Machine-learning estimates, not calculations

Task: estimate the ML-estimated HSE06 result for the iron-chlorine pair (Fe_Mg–Cl_O) in magnesium oxide (MgO).
Answer: association energy (Cl_O (q = +1) + Fe_Mg (q = +1) ⇌ (Cl_O-Fe_Mg) (q = +2), isolated defects minus complex) -0.42 eV